ML estimates for materials that may not exist (not first-principles results):

B6Ba7O18Si (R-3, No. 148), at 300 K; ML-r2SCAN meta-GGA; frequency below which heat is carried (50%) 38 cm-1
FeMgPo2 (Pccm, No. 49); ML-r2SCAN+rVV10; largest atomic moment 3.4 μB
In3MnNa3O8 (R-3m, No. 166); ML-r2SCAN+U; distance to the next conduction band of its spin 0.3 eV
AsCdInS (P3m1, No. 156); ML-r2SCAN+rVV10; electron mass (along c) 0.08 m_e
BPd3Zn (Amm2, No. 38); ML-r2SCAN meta-GGA; colour CIELAB (L*) 77
FeNb2O6Sb (P2_1/c, No. 14); ML-r2SCAN+U; distance to the next valence band of its spin 0.00 eV
SrLaSi2Ni6Rh2 (Cmme); ML-r2SCAN meta-GGA; interband ε2 (2 eV) 20
Pm-3m SrTiO3(100) on P63/mmc InGaO3(11-20); ML-r2SCAN+rVV10 with HSE06 band edges; conduction offset (film less substrate) 0.5 eV
Ga2GeS (I-42d, No. 122), at 300 K; ML-r2SCAN meta-GGA; lattice thermal diffusivity 6 mm²/s
P-3m1 Pr2O2Se(01-11) on Pnnm In4Se3(010); ML-r2SCAN+rVV10 with HSE06 band edges (remark: 4f levels left out); conduction offset (film less substrate) 1.4 eV
BaMn3Zn5Cu8S4 (Cm); ML-r2SCAN meta-GGA; size of the spin polarisation at Fermi level 0 %
Ta4Ni2C (Fd-3m); ML-r2SCAN meta-GGA; elastic constant (C12) 172 GPa